Compound, Space group, Case, Theory, Remark, Result
bilayer Ca2CuO2Br2, -, -, ML-r2SCAN+rVV10, this method failed a lab check, work of separation 0.274 J m⁻²
Ti4CBi2, I4/mmm, (001) surface, ML-r²SCAN, -, E_ads of OH (r2SCAN) -1.02 eV
Na5Dy4Si4O16F, "I-4, no. 82", at 300 K, ML-r²SCAN, -, k_L (no isotope scattering) 1.70 W/mK
SrCaY2Te4, P2/m, -, ML-HSE06, -, predicted bandgap energy 0.00 eV